Values estimated by a neural network for real and hypothetical materials (not first-principles results).

formula; symmetry; system; theory; remark; charge-state transition level (-1/0) referenced to the VBM [eV]
SnGeO3; P-1; N on O's site; ML-r2SCAN+rVV10 with HSE06 band edges; further charges may be stable; 0.55
cubic BAs (boron arsenide); F-43m; C_As; ML-HSE06 hybrid DFT; further charges may be stable; 0.05
Cu2CdSiTe2S2; Fmm2; Al on Si's site; ML-r2SCAN with HSE06 band edges; further charges may be stable; 0.05
tetragonal BaSr2AlO4F; I4/mcm; K_Ba; ML-r2SCAN with HSE06 band edges; further charges may be stable; 1.07
rhombohedral DyYB2Mo6O24; R3; O_i; ML-r2SCAN with HSE06 band edges; "further charges may be stable; 4f levels left out"; 2.85
MgGa2SnN4; I-4; Al on Ga's site; ML-r2SCAN with HSE06 band edges; further charges may be stable; 3.14
rhombohedral InAlSb2; R3m; Sb_Al; ML-r2SCAN with HSE06 band edges; further charges may be stable; 1.19
Hf3Ni4Bi4; I-42m; Pb on Bi's site; ML-HSE06 hybrid DFT; further charges may be stable; 0.02
rhombohedral MgTiO3 (magnesium titanate); R-3; Li_Mg; ML-DD-RSH-CAM; further charges may be stable; 1.84
hexagonal AlN (aluminum nitride); P6_3mc; Sc_Al; ML-PBE0; further charges may be stable; 6.03
orthorhombic ZnAl2S4 (zinc thioaluminate); Pnma; Zn_Al; ML-DD-RSH-CAM; further charges may be stable; 0.79
MgCo2O4; Pnma; interstitial Co; ML-r2SCAN with HSE06 band edges; further charges may be stable; 3.05
orthorhombic Sc2MoO5; Pnnm; C_O; ML-r2SCAN with HSE06 band edges; further charges may be stable; 1.29
In2AsP; I-42d; Mg on In's site; ML-HSE06 hybrid DFT; further charges may be stable; 0.02
rhombohedral RbIO3 (rubidium iodate); R3m; Rb_I; ML-r2SCAN with HSE06 band edges; further charges may be stable; 1.70
cubic Sr6ZrO8; Fm-3m; Li_Sr; ML-r2SCAN with HSE06 band edges; further charges may be stable; 1.14
orthorhombic YF3 (yttrium fluoride); Pnma; S_F; ML-HSE06 hybrid DFT; further charges may be stable; 5.17
monoclinic ZnN2; P2_1/c; C_N; ML-HSE06 hybrid DFT; further charges may be stable; 1.02
ZnAu2F8; P21/c; interstitial H; ML-r2SCAN with HSE06 band edges; further charges may be stable; 3.52
rhombohedral Zn4TeSe3; R3m; N_Se; ML-r2SCAN+rVV10 with HSE06 band edges; further charges may be stable; 0.06
triclinic HfTiO4 (hafnium titanate); P-1; Al_Ti; ML-DD-RSH-CAM; further charges may be stable; 1.90
monoclinic NaYGe2O6; C2/c; Mg_Y; ML-HSE06 hybrid DFT; further charges may be stable; 1.06
monoclinic MgSiP2 (magnesium silicon phosphide); P2_1/c; O_P; ML-HSE06 hybrid DFT; further charges may be stable; 1.45
hexagonal Ra4Ta2O9; P6_3/m; Nb_Ta; ML-HSE06 hybrid DFT; further charges may be stable; 4.68
orthorhombic CsErCdSe3; Cmcm; Ni_Cd; ML-HSE06 hybrid DFT; "further charges may be stable; 4f levels left out"; 1.61
monoclinic Sr3VSb3; P2_1/c; Ge_Sb; ML-HSE06 hybrid DFT; further charges may be stable; 0.39
tetragonal HgP2; P4_32_12; P_Hg; ML-HSE06 hybrid DFT; further charges may be stable; 1.22
Cs5GeP3; Pnma; Ge vacancy; ML-DD-RSH-CAM; further charges may be stable; 1.72
Nd3Mo4O16F; P-1; F on O's site; ML-r2SCAN with HSE06 band edges; "further charges may be stable; 4f levels left out"; 4.92
rhombohedral Al2(CN2)3; R-3c; Si_N; ML-HSE06 hybrid DFT; further charges may be stable; 3.16
LaAgTe2; P-421m; Ag vacancy; ML-r2SCAN+rVV10 with HSE06 band edges; further charges may be stable; 0.01